Compound, Theory, Remark, Separation work [J/m^2]
Cr(110) in contact with GeO2(0001) (quartz structure), ML-r²SCAN+rVV10, this method failed a lab check, 1.75
Re(0001) in contact with Sn-terminated Zr2SnC(0001) (211 MAX structure), ML-r²SCAN+rVV10, this method failed a lab check, 3.37
Hf(0001) on CaF2(111) (fluorite structure), ML-r²SCAN+rVV10, this method failed a lab check, 0.70
Sn(100) in contact with IrO2(101) (rutile structure), ML-r²SCAN+rVV10, this method failed a lab check, 1.98
Re(0001) in contact with Li2SiO3(100) (lithium metasilicate structure), ML-r²SCAN+rVV10, this method failed a lab check, 0.60
Ag(001) in contact with TeO2(101) (paratellurite structure), ML-r²SCAN+rVV10, this method failed a lab check, 0.59
AgMg(110) in contact with Ta2Si(101) (CuAl2 structure), ML-r²SCAN+rVV10, this method failed a lab check, 2.61
Cu(001) on Mo2N(101) (anti-anatase structure), ML-r²SCAN+rVV10, this method failed a lab check, 2.96
Ru(0001) on B-ended AlB2(10−14) (aluminium diboride structure), ML-r²SCAN+rVV10, this method failed a lab check, 4.11
Ga(010) on WO3(001) (monoclinic tungsten trioxide structure), ML-r²SCAN+rVV10, this method failed a lab check, 0.84
Ga(010) in contact with Sr2TiO4(001) (K2NiF4 structure), ML-r²SCAN+rVV10, this method failed a lab check, 0.96
Pd(001) on Li2O(111) (antifluorite structure), ML-r²SCAN+rVV10, this method failed a lab check, 0.96
Pd(001) in contact with CoSi(110) (FeSi structure), ML-r²SCAN+rVV10, this method failed a lab check, 3.97
Rh(111) in contact with BaWO4(101) (scheelite structure), ML-r²SCAN+rVV10, this method failed a lab check, 0.67
Sb(0001) in contact with Zr-terminated Zr2SnC(0001) (211 MAX structure), ML-r²SCAN+rVV10, this method failed a lab check, 2.11
RuAl(110) on IrSi(010) (MnP structure), ML-r²SCAN+rVV10, this method failed a lab check, 4.19
Ir(111) in contact with C-terminated Ti3AlC(111) (antiperovskite structure), ML-r²SCAN+rVV10, this method failed a lab check, 5.46
Pd(111) in contact with MoO2(010) (tugarinovite structure), ML-r²SCAN+rVV10, this method failed a lab check, 1.25
Rh(001) in contact with B-terminated Ta2B(001) (CuAl2 structure), ML-r²SCAN+rVV10, this method failed a lab check, 5.72
Cu3Au(111) on BaWO4(101) (scheelite structure), ML-r²SCAN+rVV10, this method failed a lab check, 0.49
Co(0001) in contact with BaO(001) (rock salt structure), ML-r²SCAN+rVV10, this method failed a lab check, 0.97
Al(111) in contact with VB(111) (CrB structure), ML-r²SCAN+rVV10, this method failed a lab check, 3.33
Re(0001) in contact with KCl(110) (rock salt structure), ML-r²SCAN+rVV10, this method failed a lab check, 0.52
Al(111) in contact with Ni2Si(101) (Co2Si structure), ML-r²SCAN+rVV10, this method failed a lab check, 3.14